{"compound": "Ni2PbNaTe2(11-24) surface", "space_group": "P63/mmc", "method": "ML-r²SCAN", "surface energy [J/m2]": 0.48}
{"compound": "ReTi3N2", "space_group": "P63/mmc", "system": "(10-12) surface", "method": "ML-r²SCAN", "workfunction [eV]": 3.56}
{"compound": "NbNaF6", "space_group": "R-3", "method": "ML-r²SCAN", "hole effective mass mp* [m₀]": 21.5}
{"compound": "BaTiO3/CaZr0.75Sn0.25O3 heterostructure, (001) orientation, at the in-plane lattice constant of SrTiO3", "method": "an ML model of a dielectric-dependent hybrid+SOC", "remark": "this method failed a lab check", "conduction band step from BaTiO3 to CaZr0.75Sn0.25O3 [eV]": 2.51}
{"compound": "Bi6WO12", "space_group": "R-3", "system": "temperature: 300", "method": "ML-r2SCAN+rVV10", "direction-averaged phonon thermal conductivity of the isotopically pure crystal at 300 K from the Boltzmann transport equation with r2SCAN [W m⁻¹ K⁻¹]": 1.98}
{"compound": "WC-type ZrTe (10-10)/rock-salt MgO (100) Schottky contact", "method": "ML-r2SCAN+rVV10 with HSE06 band edges", "remark": "this method failed a lab check", "ΦBn [eV]": 4.77}
{"compound": "CoSi2 (111)/monolayer MoSSe (S side down)", "method": "ML-r2SCAN+rVV10", "unrelaxed W_sep [J/m2]": 0.41}
{"compound": "K3SbO4", "space_group": "P-1", "method": "ML-r2SCAN+rVV10, averaged at 300 K", "direction-averaged hole mass [m₀]": 14.5}